Estimates for ideal, clean interfaces

Mg(10-11)/GdScO3(001) / ML-estimated r2SCAN+rVV10 (remark: this method failed a lab check: work of separation) / work of separation per unit area 1.13 J m⁻²
Ba3SnO(100)/SrZnF4(001) / ML-estimated r2SCAN+rVV10 (remark: this method failed a lab check: work of separation) / work of separation per unit area 1.13 J m⁻²
P63/mmc Pt2Si3(0001) on Pm-3m CuAu3(111) / ML-estimated r2SCAN+rVV10 / work of separation per unit area 2.34 J m⁻²
TaN(11-20) (P-62m)/YCo5(11-21) / ML-estimated r2SCAN+rVV10 / work of separation per unit area 3.09 J m⁻²
Ba(110)/NiSi(210) stack / ML-estimated r2SCAN+rVV10 (remark: this method has passed no lab check, and failed one on pairs that react) / interface separation energy 2.3 J m⁻²
Fm-3m Pt(110) on P42/mnm Bi2MgO6(110) / ML-estimated r2SCAN+rVV10 (remark: this method failed a lab check: work of separation) / work of separation per unit area 2.5 J m⁻²
Ti3O(0001)/TiTe2(0001) / ML-estimated r2SCAN+rVV10 / work of separation per unit area 2.13 J m⁻²
CuS2(110)/LaScO3(001) / ML-estimated r2SCAN+rVV10 (remark: this method failed a lab check: work of separation) / work of separation per unit area 1.37 J m⁻²
tetragonal MoO2(100)/Pd20Te7(11-20) / ML-estimated r2SCAN+rVV10 / work of separation per unit area 0.85 J m⁻²
NbAs(103)/V6Si5(010) / ML-estimated r2SCAN+rVV10 / work of separation per unit area 2.77 J m⁻²
NbGe2(10-11)/YbPd(110) / ML-estimated r2SCAN+rVV10 / work of separation per unit area 2.61 J m⁻²
FeSi(110)/BaPbO3(121) / ML-estimated r2SCAN+rVV10 / work of separation per unit area 3.51 J m⁻²
GdAlO3(001)/Y2O3(110) / ML-estimated r2SCAN+rVV10 / work of separation per unit area 2.04 J m⁻²
V3B4(110)/MnPt(001) / ML-estimated r2SCAN+rVV10 / work of separation per unit area 4.14 J m⁻²
PtCoO2(01-12)/SrH2(011) / ML-estimated r2SCAN+rVV10 (remark: this method failed a lab check: work of separation) / work of separation per unit area 1.84 J m⁻²
Mo(110)/ZrRu(100) / ML-estimated r2SCAN+rVV10 / work of separation per unit area 4.98 J m⁻²